Values estimated by a neural network for real and hypothetical materials

compound & symmetry & method & remark & estimated band gap [eV] \\
\hline
CsHg4InGa4Se6S6 & P1 & ML-DD-r2SCANH with spin-orbit coupling & - & 2.30 \\
monoclinic Rb$_{4}$SrLa$_{2}$ThO$_{8}$ & C2/m, #12 & ML-HSE06 hybrid DFT & - & 4.68 \\
Li2NiMn2O6 & Cmce & ML-HSE06 hybrid DFT & - & 3.24 \\
monoclinic BaSm$_{2}$HoScO$_{7}$ & Cm, #8 & ML-HSE06 hybrid DFT & 4f levels left out & 5.27 \\
monoclinic Li$_{2}$MgPdO$_{4}$ & P2/m, #10 & ML-HSE06 hybrid DFT & - & 2.69 \\
tetragonal Bi$_{2}$ZnMnO$_{6}$ & P4mm, #99 & ML-HSE06 hybrid DFT & - & 1.95 \\
C32H26O8 & P-1 & ML-HSE06 hybrid DFT & - & 3.07 \\
Ba7Ga4As9 & Pmmn & ML-HSE06 hybrid DFT & - & 0.00 \\